Machine-learning estimates, not calculations

## Co₂MnGe(110) [Fm-3m]/CaSe(100) [Fm-3m] junction
estimated r2SCAN+rVV10 results
remark: this method failed a lab check: work of separation
work of separation: 1.04 J m-2

## Ir₂P(110) [Fm-3m]/IrO₂(100) [P4₂/mnm] junction
estimated r2SCAN+rVV10 results
work of separation: 2.52 J m-2

## P63/mmc NiAs(10-10) on P63/mcm Y5Si3(10-10)
estimated r2SCAN+rVV10 results
work of separation: 2.95 J m-2

## interface between Cu(001) and YSi(010) (CrB structure)
estimated r2SCAN+rVV10 results
remark: this method has passed no lab check, and failed one on pairs that react
work of separation: 2.25 J m-2

## IrF₃(01-12) [R-3c]/TaON(100) [P2₁/c] junction
estimated r2SCAN+rVV10 results
work of separation: 2.17 J m-2

## LiPb(11-20) [R-3m]/K(110) [Im-3m] junction
estimated r2SCAN+rVV10 results
work of separation: 0.61 J m-2

## ZrB₁₂(100) [Fm-3m]/BiOF(001) [P4/nmm] junction
estimated r2SCAN+rVV10 results
remark: this method failed a lab check: work of separation
work of separation: 1.13 J m-2

## interface between Pb(001) and CaZrO₃(001) (orthorhombic perovskite structure)
estimated r2SCAN+rVV10 results
remark: this method failed a lab check: a work of adhesion's change between two substrates
work of separation: 0.45 J m-2

## RbI(100) [Fm-3m]/HfO₂(10-1) [P2₁/c] junction
estimated r2SCAN+rVV10 results
work of separation: 0.49 J m-2

## PbTi₃O₇(100) [P2₁/m]/LaAlO₃(10-14) [R-3c] junction
estimated r2SCAN+rVV10 results
work of separation: 1.1 J m-2

## P63/mmc Ti3Al(0001) on P-6m2 TaN(10-11)
estimated r2SCAN+rVV10 results
work of separation: 4.23 J m-2

## Ti(10-11) [P6₃/mmc]/Ir₂Si(100) [Pnma] junction
estimated r2SCAN+rVV10 results
work of separation: 6.35 J m-2

## Bi(0001) [R-3m]/SiTe₂(0001) [P-3m1] junction
estimated r2SCAN+rVV10 results
work of separation: 0.36 J m-2

## SrCO₃(101) [Pnma]/AlN(11-20) [P6₃mc] junction
estimated r2SCAN+rVV10 results
work of separation: 1.12 J m-2

## P63/mmc Lu(0001) on Pm-3m NdHg(110)
estimated r2SCAN+rVV10 results
work of separation: 2.27 J m-2

## Ta₂Si(101) [I4/mcm]/K₂HgO₂(001) [I4/mmm] junction
estimated r2SCAN+rVV10 results
remark: this method failed a lab check: work of separation
work of separation: 1.61 J m-2